Estimates for ideal, clean interfaces

ScB2(0001) on RbDyO2(10-14) by ML-estimated r²SCAN+rVV10 (remark: this method failed a lab check: work of separation) -> W_sep 1.7 J/m2
Pt2Si(101) on RbBr(100) by ML-estimated r²SCAN+rVV10 (remark: this method failed a lab check: work of separation) -> W_sep 0.51 J/m2
I-4 Cu2ZnSnS4(100) on P-31m SrSb2O6(10-12) by ML-estimated r²SCAN+rVV10 -> W_sep 0.87 J/m2
P6/mmm FeSn(20-21) on Fm-3m Xe(110) by ML-estimated r²SCAN+rVV10 (remark: this method failed a lab check: work of separation) -> W_sep 0.2 J/m2